Machine-learning estimates, not calculations

Formula	Case	Method	Remark	Thermodynamic +1/0 level above the valence band [eV]
β-Ga2O3	nearest-neighbor pair of a cobalt atom at an interstitial site and iron substituting for gallium	surrogate HSE06	shallow levels aren't counted	3.23